Machine-learned estimates follow: all values approximate what the named method would give, and none is a calculation or measurement. Some random noise has been added.

We consider the nearest-neighbour pair of Br at a site normally held by O and an extra B atom between lattice sites in litharge-type SnO, for which the ML-predicted HSE06 pair binding strength (energy by which the neutral pair lies below its separate neutral constituents) is about -1.0 eV.
Density functional theory with ML-predicted HSE06 puts the interstitial trapping energy for the W_i defect held at a vacancy whose nearest neighbours include one Te in silicon (remark: all defects neutral) at 3.02 eV.
If ML-predicted HSE06 is used for a substitutional B atom in the first coordination shell of the Co interstitial in germanium, the resulting pair dissociation energy (energy needed to split the neutral pair into isolated neutral defects) is 0.82 eV.
ML-predicted r2SCAN predicts the segregation energy (negative when the best interface site is more stable than a site inside the semiconductor) for Cl at an interstitial site placed at the ZrSi2-on-Ge(001) interface (remark: an idealized interface) to be -2.8 eV.
ML-predicted HSE06 puts the sequential binding energy (energy with which the preformed neutral cluster holds one further neutral interstitial) for the complex formed when the Ru_i defect joins a monovacancy with two Sn substituted in its first shell in silicon at 2.7 eV.
In the ML-predicted r2SCAN description of Ta at an interstitial site located at the Si(001)/amorphous Zr0.9Y0.1O1.95 boundary (remark: an idealized interface; a learned potential made the glass), the interfacial segregation energy is 0.1 eV.
Result for Te on the Si sublattice at the boundary between Si(001) and a film of Pt2Sn3 (relaxed from COD 1522860) (remark: an idealized interface), ML-predicted r2SCAN level, segregation energy per atom (most stable interface position minus a position inside the semiconductor): about -2.1 eV.
The ML-predicted r2SCAN segregation energy (minimum dopant energy over interface sites minus its energy within the semiconductor) for As on the Si sublattice where Ta2B meets Si(001) (remark: an idealized interface) is about 0.0 eV.
Applied to the nearest-neighbour configuration of Mo occupying one Si site and interstitial Ni in SiC (P63mc) (remark: all defects neutral), ML-predicted HSE06 gives the defect-defect binding energy as 2.65 eV.
ML-predicted HSE06 defect binding energy (pair and separate parts all uncharged, positive means bound) for Na occupying one Si site in the first coordination shell of the Ag-on-Ge substitution in SiGe: 1.71 eV.
What does ML-predicted HSE06 give for the pairing energy (isolated neutral defects minus neutral pair, positive if bound) of bulk 2H-WS2 with Ni occupying one W site sitting right next to the Ru_i defect? 3.1 eV.
